Estimated by a model fitted to DFT

We ran surrogate r2SCAN+rVV10 on Cm ScAl3N4(010) [wurtzite (11-20)] on P63/mmc MoSe2(0001) and found that its work of separation (WoS) is 0.43 J/m².
We ran surrogate r2SCAN+rVV10 on an Ag$_2$ZnSnS$_4$(001) [I$\bar{4}$2m]/NiCl$_2$(0001) [R$\bar{3}$m] junction and found that its work of separation (WoS) is 0.28 J/m².